Surrogate-model predictions

{"compound": "Pd₄Se(100) on a PdSi(011) substrate", "method": "ML-estimated r²SCAN+rVV10", "ideal work of separation (W_sep) [J/m^2]": 3.75}
{"compound": "Zr₂Si(211) on a Co₂Si(101) substrate", "method": "ML-estimated r²SCAN+rVV10", "ideal work of separation (W_sep) [J/m^2]": 4.56}
{"compound": "P6422 TaSi2(10-10) on I-42d CdSnP2(110)", "method": "ML-estimated r²SCAN+rVV10", "remark": "this method failed a lab check: work of separation", "ideal work of separation (W_sep) [J/m^2]": 1.96}
{"compound": "TiSb₂(101) on a FeAs₂(010) substrate", "method": "ML-estimated r²SCAN+rVV10", "remark": "this method failed a lab check: work of separation", "ideal work of separation (W_sep) [J/m^2]": 1.69}